Machine-learning estimates, not calculations

## P-3m1 CaMg2N2(0001)/I4/mcm BaTe2(100)
ML-estimated r2SCAN+rVV10 results
separation work: 0.56 J/m2

## Fm-3m TbAs(100)/P-62m TaN(11-20)
ML-estimated r2SCAN+rVV10 results
separation work: 1.35 J/m2

## I4/mcm Zr2Ni(101)/P4/mmm TaRu(111)
ML-estimated r2SCAN+rVV10 results
separation work: 4.61 J/m2

## Ibam Ba2ZnAs2(010)/Cmc21 Ag2GeS3(110)
ML-estimated r2SCAN+rVV10 results
separation work: 1.18 J/m2

## I4/mmm Pt2Si(112)/R-3m RbTmO2(10-11)
ML-estimated r2SCAN+rVV10 results
remark: this method failed a lab check: work of separation
separation work: 0.78 J/m2

## Pb(111) on top of Sr-ended SrZrO3(010)
ML-estimated r2SCAN+rVV10 results
remark: this method failed a lab check: a work of adhesion's change between two substrates
ideal work of separation (W_sep): 0.61 J/m2

## P42/mnm IrO2(101) on I4/mmm MoSi2(001)
ML-estimated r2SCAN+rVV10 results
separation work: 3.65 J/m2

## Im-3m Fe(110)/Pnma Cr3C2(101)
ML-estimated r2SCAN+rVV10 results
separation work: 5.11 J/m2

## P-3m1 Ag2F(01-11) on F-43m GaAs(110)
ML-estimated r2SCAN+rVV10 results
remark: this method failed a lab check: work of separation
separation work: 1.03 J/m2

## Fm-3m K2PtCl6(110) on P21/c Ba3As14(010)
ML-estimated r2SCAN+rVV10 results
separation work: 0.55 J/m2

## P4/nmm TaMoN(001)/R-3m Ge4As2Te7(0001)
ML-estimated r2SCAN+rVV10 results
remark: this method failed a lab check: work of separation
separation work: 0.86 J/m2

## I-42m Zr3GeO8(103)/P-3m1 Pr2O2S(01-11)
ML-estimated r2SCAN+rVV10 results
separation work: 1.47 J/m2

## Os(0001) on top of B-ended Ta2B(001)
ML-estimated r2SCAN+rVV10 results
remark: this method has passed no lab check, and failed one on pairs that react
ideal work of separation (W_sep): 5.66 J/m2

## Pm-3m ThRh3(110) on Pnma Ir2Si(100)
ML-estimated r2SCAN+rVV10 results
separation work: 4.62 J/m2

## Cmcm BaCu4S3(010)/Fm-3m LiBr(100)
ML-estimated r2SCAN+rVV10 results
separation work: 0.38 J/m2

## P42/mnm TaO2(110) on Cmcm HfSi2(001)
ML-estimated r2SCAN+rVV10 results
separation work: 1.74 J/m2

## P21/c CaTiSiO5(100) on I4/mmm Na2HgO2(001)
ML-estimated r2SCAN+rVV10 results
separation work: 0.5 J/m2

## Pm-3m SrMg(100)/Fm-3m Ca(100)
ML-estimated r2SCAN+rVV10 results
separation work: 1.14 J/m2

## Sb(0001) on top of LaInO3(100)
ML-estimated r2SCAN+rVV10 results
remark: this method failed a lab check: a work of adhesion's change between two substrates
ideal work of separation (W_sep): 0.53 J/m2

## P-6m2 WC(11-20) on Pnnm Pd2B(010)
ML-estimated r2SCAN+rVV10 results
separation work: 3.08 J/m2

## Fe(110) on top of LaScO3(010)
ML-estimated r2SCAN+rVV10 results
remark: this method failed a lab check: a work of adhesion's change between two substrates
ideal work of separation (W_sep): 1.68 J/m2

## P-3m1 ZrS2(0001)/I-42d CuInTe2(103)
ML-estimated r2SCAN+rVV10 results
separation work: 0.29 J/m2

## P6/mmm ZrB2(10-11) on Pnma CaTiO3(100)
ML-estimated r2SCAN+rVV10 results
remark: this method failed a lab check: work of separation
separation work: 1.63 J/m2

## Im-3m Cs(100) on Pm-3m LaMg(100)
ML-estimated r2SCAN+rVV10 results
separation work: 0.42 J/m2